Machine-learning estimates, not calculations

Task: estimate the estimated r2SCAN+rVV10 result for P42/mnm IrO2(110) covered by Fm-3m Au(100).
Answer: work of separation 1.67 J/m^2

Q: What does estimated r2SCAN+rVV10 give for the Ba(110)/Nb2O5(110) (B-type pentoxide type) interface (remark: this method failed a lab check: a work of adhesion's change between two substrates)?
A: The work of separation is 2.16 J/m^2.

Task: estimate the estimated r2SCAN+rVV10 result for F-43m TbNiSb(100) covered by Fm-3m KCl(100).
Answer: work of separation 0.73 J/m^2

Task: estimate the estimated r2SCAN+rVV10 result for P42/mnm TaO2(100) covered by I4/mcm CoSn2(101).
Answer: work of separation 0.87 J/m^2